Estimated by a model fitted to DFT

estimated r2SCAN+rVV10 run on Fd-3m YPt2 (100) deposited on P-4m2 Si3Ge (110) [diamond structure (100)] (remark: this method failed a lab check: work of separation) finished: interface separation energy = 3.6 J/m^2
estimated r2SCAN+rVV10 run on P-6m2 WC (10-10) deposited on Fm-3m Pt (110) finished: interface separation energy = 4.8 J/m^2
estimated r2SCAN+rVV10 run on R-3m LiPb (11-20) deposited on C2/m TiO (201) finished: interface separation energy = 1.5 J/m^2
estimated r2SCAN+rVV10 run on P-3m1 SiTe2 (0001) deposited on I4_1/a CaZnF4 (112) (remark: this method failed a lab check: work of separation) finished: interface separation energy = 0.3 J/m^2